| crystal | symmetry | system | theory | remark | result |
|---|---|---|---|---|---|
| AlTa2B(0001) | P63/mmc | - | ML-r²SCAN | - | adsorption energy of O by r2SCAN -3.1 eV |
| Sb2(SeO3)2(SeO4) | C2/c | (310) surface, from the bulk band edges | ML-HSE | - | ionization potential 7.5 eV |
| Ag3CoLa3Sr2Ge2 | Cmmm | - | ML-r²SCAN | - | plasma frequency 2.0 eV |
| film of AgNb on amorphous ZrO2, with 7 interfacial O atoms per nm² | - | - | ML-r²SCAN | a learned potential made the glass | unrelaxed work of separation 2.9 J/m² |
| amorphous gallium-tellurium (34 at.% Ga and 66 at.% Te) | - | - | ML-r2SCAN+D3 | a learned potential made the glass | estimated gap without tail states 1.2 eV |
| RhAgTiS4 | R-3 | - | ML-r²SCAN | - | electronic permittivity by r2SCAN 16 |
| CrMn9O11 | P-31c | - | ML-r2SCAN+U and HSE06 | - | electronic permittivity 4.7 |
| 3C-AlN | - | silicon-on-aluminum substitution (SiAl) | an ML model of the study of a defect (r2SCAN, against HSE06's band edges) | further charges may be stable | defect's formation energy in mid-gap, under the growth that favours it -1.0 eV |